Estimates for ideal, clean interfaces

At the ML-estimated r²SCAN+rVV10 level, P63/mmc Ru(10-11) on P213 RuGe(110) (remark: this method failed a lab check: work of separation) shows a work of separation of 4.13 J/m². According to ML-estimated r²SCAN+rVV10, the ZrRh3(100) [Pm-3m]/MgAl2O4(100) [Fd-3m] interface (remark: this method failed a lab check: work of separation) has a work of separation of 2.71 J/m². According to ML-estimated r²SCAN+rVV10, the PdAs2(100) [Pa-3]/CuInSe2(110) [I-42d] interface (remark: this method failed a lab check: work of separation) has a work of separation of 0.87 J/m². According to ML-estimated r²SCAN+rVV10, the Ta2Ni(110) [I4/mcm]/CsPbBr3(100) [Pm-3m] interface (remark: this method failed a lab check: work of separation) has a work of separation of 1.89 J/m². At the ML-estimated r²SCAN+rVV10 level, I4/mcm Pt3Ge(112) on I-42d ZnGeP2(110) (remark: this method failed a lab check: work of separation) shows a work of separation of 2.39 J/m². According to ML-estimated r²SCAN+rVV10, the TaB(111) [Cmcm]/LaAlO3(11-20) [R-3c] interface (remark: this method failed a lab check: work of separation) has a work of separation of 2.34 J/m². At the ML-estimated r²SCAN+rVV10 level, the Ti5Al2C3(0001) [R-3m]/PtSi(011) [Pnma] interface shows a work of separation of 4.05 J/m². According to ML-estimated r²SCAN+rVV10, Sn-terminated CaSnO3(010) (orthorhombic perovskite structure) with a Pb(001) overlayer (remark: this method failed a lab check: a work of adhesion's change between two substrates) has a work of separation of 0.83 J/m². According to ML-estimated r²SCAN+rVV10, the CoPt(100) [P4/mmm]/Zr5Al3C(0001) [P63/mcm] interface has a work of separation of 4.44 J/m². According to ML-estimated r²SCAN+rVV10, F-43m ZnSe(110) on P-4m2 InGaP2(100) [zincblende (110)] has a work of separation of 1.42 J/m². At the ML-estimated r²SCAN+rVV10 level, Fm-3m Co(100) on Pm-3n Nb3Au(100) shows a work of separation of 4.01 J/m². According to ML-estimated r²SCAN+rVV10, the Pd3Te2(110) [Cmcm]/Ba2ZnN2(101) [I4/mmm] interface (remark: this method failed a lab check: work of separation) has a work of separation of 1.24 J/m². According to ML-estimated r²SCAN+rVV10, the NiTe2(0001) [P-3m1]/BaO(100) [Fm-3m] interface (remark: this method failed a lab check: work of separation) has a work of separation of 0.41 J/m². At the ML-estimated r²SCAN+rVV10 level, the TbMg(100) [Pm-3m]/Ca3WO6(010) [P21/c] interface (remark: this method failed a lab check: work of separation) shows a work of separation of 2.28 J/m². At the ML-estimated r²SCAN+rVV10 level, Pm-3m TaIr3(110) on F-43m GaSb(110) (remark: this method failed a lab check: work of separation) shows a work of separation of 3.13 J/m². According to ML-estimated r²SCAN+rVV10, the Tc(10-11) [P63/mmc]/CuSe2(010) [Pnnm] interface has a work of separation of 3.08 J/m². At the ML-estimated r²SCAN+rVV10 level, the NiTe2(0001) [P-3m1]/Co(0001) [P63/mmc] interface shows a work of separation of 2.01 J/m². According to ML-estimated r²SCAN+rVV10, W(110) on Sr-ended SrHfO3(101) (orthorhombic perovskite structure) (remark: this method failed a lab check: a work of adhesion's change between two substrates) has a work of separation of 1.18 J/m². At the ML-estimated r²SCAN+rVV10 level, the RbDyO2(0001) [R-3m]/CsGeI3(11-20) [R3m] interface shows a work of separation of 0.26 J/m². According to ML-estimated r²SCAN+rVV10, the CuAl2(101) [I4/mcm]/Ir(100) [Fm-3m] interface has a work of separation of 5.25 J/m². According to ML-estimated r²SCAN+rVV10, Cmcm TaB(111) on I4/mmm Gd2BiO2(101) has a work of separation of 2.03 J/m². According to ML-estimated r²SCAN+rVV10, the LaCd(100) [Pm-3m]/In4Se3(010) [Pnnm] interface (remark: this method failed a lab check: work of separation) has a work of separation of 1.66 J/m². At the ML-estimated r²SCAN+rVV10 level, the CoSn(20-21) [P6/mmm]/LaMg3(111) [Fm-3m] interface shows a work of separation of 2.47 J/m². According to ML-estimated r²SCAN+rVV10, the NbN(10-10) [P-6m2]/CuNbO3(110) [C2/m] interface (remark: this method failed a lab check: work of separation) has a work of separation of 1.59 J/m².